Learned estimates of DFT results for materials that may not exist (not simulated directly):

ML-r2SCAN+rVV10 with HSE06 band edges gives R-3c AlF3(01-12) on Fd-3m MgAl2O4(111) a valence offset (film less substrate) of -5.14 eV.
ML-r2SCAN with HSE06's shift predicts that silicon lithium oxide glass (Si0.84Li0.16O1.76) (remark: a learned potential made the glass; this method failed a lab check) has an estimated Tauc gap of 7.36 eV.